Surrogate-model predictions

PdF4(100) with a BaCu2O2(100) overlayer | surrogate r2SCAN+rVV10 | separation work: 3.36 J m⁻²
BaZnO2(10-10) with a Cd(0001) overlayer | surrogate r2SCAN+rVV10 (remark: this method failed a lab check: work of separation) | separation work: 0.79 J m⁻²
RbLaO2(10-14) with a MoSe2(0001) overlayer | surrogate r2SCAN+rVV10 | separation work: 0.43 J m⁻²
I-4 Zr3Te(110) on P4/nmm CaHBr(001) | surrogate r2SCAN+rVV10 (remark: this method failed a lab check: work of separation) | separation work: 0.53 J m⁻²